| formula | space group | system | functional | remark | result |
|---|---|---|---|---|---|
| cubic MgSc<sub>2</sub>S<sub>4</sub> (100)/cubic InP (110) interface | - | - | ML-r²SCAN+rVV10 | this method failed a lab check | ideal work of separation 1.0 J m⁻² |
| Ho<sub>12</sub>TeC<sub>6</sub>Se<sub>2</sub>S<sub>3</sub> | R3m | - | ML-r²SCAN | - | ħω_p 1.3 eV |
| Sr5Te4S | Imm2 | (100) surface, from the bulk band edges | ML-r²SCAN+rVV10 | - | ionisation energy 4.7 eV |
| Zn<sub>2</sub>GeSiN<sub>4</sub> | I-4 | Sc<sub>Zn</sub> center | ML-r²SCAN with HSE06 band edges | further charges may be stable | (+/0) charge transition level above the VBM 3.8 eV |